* AlN (10$\bar{1}$0) covered by Mg$_2$Sn (111): ML-r2SCAN+rVV10 (remark: this method failed a lab check) W$_{sep}$ 1.31 J/m²